Estimates, from a fitted model

# ML-estimated thermal conductivity [W/mK]; ML-estimated volume per atom V₀ [Å³ per atom]
ScCuSeO | 2.30 14.94
Pr2Cd3Ge3P8 | 2.25 22.5
Ca₁.₀₀₄Mg₀.₉₀₃₄Ni₀.₀₇₈₆Fe₀.₀₁₁Mn₀.₀₀₃C₂O₆ | 5.5 10.58
MgCdIn₂SeS₄ | 2.02 24.2
CuO₃ | 8.4 11.78
Cs4CdCl6 [R-3c] | 0.434 35.4
HgSbTe₂ | 0.75 30.9
Ho₂Zr₂O₇ | 1.92 13.05
Cr₂Te₅ | 2.96 26.3
ZnSiSb2 | 12.8 27.0
CdSPCl2 [Cmcm] | 1.01 24.1
AlBrO | 5.6 18.42
Pb₀.₇₈Sn₀.₂₂S | 0.68 25.8
Sr₄ErB₃O₁₀ | 1.56 13.47
Ca₂ZnTeO₆ | 2.60 11.79
Gd3AlO6 [Cmc21] | 3.04 13.66
GeS3 | 3.42 24.6
NiSn₃P₄ | 15.4 20.2
EuRh₂Ge₁.₉₈Sn₀.₀₂ | 16.6 18.29
Ag₃SbTe₂P₂Se₄ | 0.354 25.9
CuCr₁.₆₁Sn₀.₃₉S₄ | 1.70 17.68
CaH₄S₀.₉₅W₀.₀₅O₆ | 1.35 10.34
Cs₃SnGe₃O₉F | 1.36 17.88
Li4TbZn2Br11 | 0.51 26.6
KCaF₃ | 4.44 16.75
Ca3SbF11 | 1.52 13.43
Mg₀.₀₄Zn₀.₉₆Te | 7.2 28.3
Zr₂S | 14.1 19.01
RbSr3ZnF9 | 1.36 15.60
Bi₂Se₁.₈S₁.₂ | 1.01 27.2
RhNiSb [F4̄3m] | 26.2 15.00
ZnSnP₀.₃As₁.₇ | 2.47 24.7